Machine-learning estimates, not calculations

Within estimated r2SCAN+rVV10, a film of palladium(001) on strontium oxide (110) (remark: this method failed a lab check: a work of adhesion's change between two substrates) is found to have a work of separation of 1.57 J/m². the orthorhombic FeAl6(100)/cubic gallium nitride (110) interface was studied in estimated r2SCAN+rVV10 (remark: this method failed a lab check: work of separation), where its work of separation equals 2.26 J/m². Within estimated r2SCAN+rVV10, the rhombohedral molybdenum diboride (10-14)/orthorhombic dicalcium germanide (001) interface (remark: this method failed a lab check: work of separation) is found to have a work of separation of 2.36 J/m². Within estimated r2SCAN+rVV10, the cubic barium telluride (100)/monoclinic HZO(001) [ferroelectric hafnia (100)] interface is found to have a work of separation of 0.89 J/m². Within estimated r2SCAN+rVV10, the cubic zinc selenide (110)/cubic magnesium silicide (111) interface is found to have a work of separation of 0.62 J/m². the hexagonal magnesium diboride (10-11)/tetragonal HgCdTe2(100) [zincblende (110)] interface was studied in estimated r2SCAN+rVV10 (remark: this method failed a lab check: work of separation), where its work of separation equals 0.91 J/m². the tetragonal tantalum arsenide (001)/monoclinic gallium(III) selenide (010) interface was studied in estimated r2SCAN+rVV10 (remark: this method failed a lab check: work of separation), where its work of separation equals 2.23 J/m². Within estimated r2SCAN+rVV10, a film of platinum(001) on Sr-terminated SrVO3(001) (remark: this method has passed no lab check, and failed one on pairs that react) is found to have a work of separation of 1.64 J/m². Within estimated r2SCAN+rVV10, Fm-3m RbCl(100) on P21/c La2SiO5(100) is found to have a work of separation of 0.57 J/m². the tetragonal NbIr(100)/orthorhombic Pd2B(101) interface was studied in estimated r2SCAN+rVV10, where its work of separation equals 4.38 J/m². Within estimated r2SCAN+rVV10, the cubic Co2MnSi(111)/cubic tantalum(111) interface is found to have a work of separation of 4.91 J/m². Within estimated r2SCAN+rVV10, the cubic ErMg(110)/hexagonal lanthanum(0001) interface is found to have a work of separation of 1.84 J/m². Within estimated r2SCAN+rVV10, the rhombohedral neodymium aluminate (11-20)/trigonal tellurium(10-10) interface is found to have a work of separation of 0.45 J/m². the cubic barium fluoride (111)/orthorhombic BiGaO3(001) interface was studied in estimated r2SCAN+rVV10, where its work of separation equals 0.63 J/m². the monoclinic CuAl(11-2)/tetragonal iridium oxide (100) interface was studied in estimated r2SCAN+rVV10, where its work of separation equals 4.78 J/m². Within estimated r2SCAN+rVV10, the tetragonal dihafnium silicide (001)/cubic barium sulfide (100) interface (remark: this method failed a lab check: work of separation) is found to have a work of separation of 1.28 J/m². the cubic Pd3Sn(100)/rhombohedral NaTmS2(10-14) interface was studied in estimated r2SCAN+rVV10 (remark: this method failed a lab check: work of separation), where its work of separation equals 1.69 J/m². Within estimated r2SCAN+rVV10, Fm-3m Pt(100) on P42/mnm MoO2(001) is found to have a work of separation of 2.2 J/m². Within estimated r2SCAN+rVV10, the tetragonal bismuth oxyselenide (103)/cubic thallium bromide (110) interface is found to have a work of separation of 0.47 J/m². the tetragonal TiAlN2(001) [rock salt (100)]/cubic VTc(100) interface was studied in estimated r2SCAN+rVV10, where its work of separation equals 5.89 J/m². the tetragonal cadmium tin phosphide (110)/rhombohedral potassium lutetium sulfide (10-14) interface was studied in estimated r2SCAN+rVV10, where its work of separation equals 0.58 J/m². the rhombohedral Bi4Se3(0001)/hexagonal zirconium diboride (0001) interface was studied in estimated r2SCAN+rVV10, where its work of separation equals 3.11 J/m². the rhombohedral RbNdO2(10-14)/monoclinic calcium dialuminate (110) interface was studied in estimated r2SCAN+rVV10, where its work of separation equals 1.68 J/m². P6222 NbSi2(0001) on Im-3m Nb(100) was studied in estimated r2SCAN+rVV10, where its work of separation equals 4.19 J/m². Within estimated r2SCAN+rVV10, a film of osmium(0001) on Nb-terminated Nb2AlC(0001) (remark: this method has passed no lab check, and failed one on pairs that react) is found to have a work of separation of 6.02 J/m². Within estimated r2SCAN+rVV10, the hexagonal YGa2(10-11)/tetragonal tungsten disilicide (101) interface is found to have a work of separation of 2.32 J/m². Within estimated r2SCAN+rVV10, a film of thallium(0001) on vanadium monoboride (111) (remark: this method has passed no lab check, and failed one on pairs that react) is found to have a work of separation of 1.6 J/m². P63/mmc Ta2GaC(0001) on P4/mmm FePt(101) was studied in estimated r2SCAN+rVV10, where its work of separation equals 5.09 J/m². a film of antimony(0001) on lithium oxide (110) was studied in estimated r2SCAN+rVV10 (remark: this method failed a lab check: a work of adhesion's change between two substrates), where its work of separation equals 0.29 J/m². the cubic potassium selenide (111)/tetragonal Sr3Ti2O7(001) interface was studied in estimated r2SCAN+rVV10, where its work of separation equals 0.36 J/m². the hexagonal Pd2Ge(11-21)/monoclinic Ta6S(001) interface was studied in estimated r2SCAN+rVV10, where its work of separation equals 4.34 J/m². the tetragonal diplatinum silicide (101)/cubic lanthanum dihydride (111) interface was studied in estimated r2SCAN+rVV10, where its work of separation equals 3.29 J/m².